Task: estimate the ML-DFT-r2SCAN result for rhombohedral zinc chloroborate boracite.
Answer: εs 7.3

Q: What does ML-DFT-r2SCAN give for trigonal Gd6Ge4O16Se [P3m1]?
A: The εs is 17.1.

Q: What does ML-HSEsol give for wurtzite-derived Mg2N3P?
A: The εs is 9.2.

Task: estimate the ML-r²SCAN and r²SCAN+rVV10 result for orthorhombic CuHf2O10SnY2 [Fdd2].
Answer: εs 19.5

Q: What does ML-r²SCAN+U and HSE06 give for orthorhombic CrO4PbRh [Pnma]?
A: The εs is 16.0.

Q: What does ML-DFT-r2SCAN give for rhombohedral BiHf2NaO6 [R3]?
A: The εs is 31.1.

Q: What does ML-r²SCANh give for monoclinic Ca2F2N4 [C2/m]?
A: The εs is 5.51.

Task: estimate the ML-r²SCAN0 result for tetragonal F2GdLuO6Zr2 [I-42m].
Answer: εs 25.9

Q: What does ML-r²SCAN and r²SCAN+rVV10 give for monoclinic AlCuP2Se6 [C2]?
A: The εs is 12.1.

Task: estimate the ML-r²SCAN+U and HSE06 result for triclinic Ca2GaNbO6 [P-1].
Answer: εs 29.7

Q: What does ML-r²SCAN+U and HSE06 give for monoclinic CaNi3O14V4 [P21/c]?
A: The εs is 9.9.

Q: What does ML-DFT-r2SCAN give for triclinic H8Mo4N2O13?
A: The εs is 8.1.